Estimated by a model fitted to DFT

ML-estimated DFT-HSE06 run on bixbyite Y₂O₃, defect pair of a N atom occupying an O lattice site and a F interstitial defect finished: binding energy of the complex for N_O•• + Fᵢ′ -> (N_O-Fᵢ)• (isolated defects minus complex) = 1.67 eV
ML-DFT-HSE06 run on Ge-I, defect pair of a C interstitial defect and a N interstitial defect (remark: shallow levels aren't counted) finished: (0/1-) level relative to the valence band maximum = 0.55 eV
ML-estimated DFT-HSE06 run on wurtzite AlN (P6₃mc), defect pair of a C atom occupying an Al lattice site and a Ga atom occupying an Al lattice site finished: binding energy of the complex for C_Al•• + Ga_Al× -> (C_Al-Ga_Al)•• (isolated defects minus complex) = 0.08 eV
surrogate DFT-HSE06 run on m-HfO₂, defect pair of a Be atom occupying a Hf lattice site and a Hf vacancy finished: binding energy of the complex for Be_Hf′′ + V_Hf′′′′ -> (Be_Hf-V_Hf)′′′′′′ (isolated defects minus complex) = -0.92 eV